Machine-learning estimates, not calculations

According to ML-predicted r2SCAN+rVV10, MgF2(100) with a TiSi2(111) (Fddd) overlayer (remark: this method failed a lab check: work of separation) has a W_sep of 0.26 J m-2.
At the ML-predicted r2SCAN+rVV10 level, Fm-3m Al(100) on P-62m CaP(10-10) (remark: this method failed a lab check: work of separation) shows a W_sep of 1.28 J m-2.